MnSiS<sub>3</sub> bilayer; ML-r2SCAN+rVV10 (remark: this method failed a lab check); work of separation: 0.250 J/m²
Na3Y3Sn3Se6S5 (Cc), at 300 K; ML-r2SCAN; isotopically pure lattice thermal conductivity: 0.66 W/(m K)
Ba7Ac3La9CeBe6O33 (R-3); ML-r2SCAN; electronic permittivity: 4.04
amorphous SiO<sub>2</sub>–HfO<sub>2</sub> dielectric stack incorporating a layer of B–Ba–O with cation fractions of 75% B and 25% Ba; ML-r2SCAN (remark: a learned potential made the glass; this method failed a lab check; the HfO2 is largely crystalline); threshold shift: -0.684 V
Ga<sub>5</sub>Cr<sub>7</sub>O<sub>17</sub> (Cmcm, No. 63), (130) face, from the bulk band edges; ML-HSE06; ionization potential: 5.75 eV
Si<sub>4</sub>B<sub>4</sub>H<sub>2</sub>CN<sub>3</sub>O<sub>7</sub> (P-1, No. 2); an ML model of an optimally tuned hybrid with spin-orbit coupling; predicted band gap: 7.20 eV
a-S-Ge-Ag (36 at.% Ge and 12 at.% Ag, balance S); ML-r2SCAN+rVV10 (remark: a learned potential made the glass); density: 4.01 g/cm³
amorphous silicon strontium oxide (Sr/(Si+Sr) = 0.26); ML-r2SCAN (remark: a learned potential made the glass); predicted gap with tail states: 4.32 eV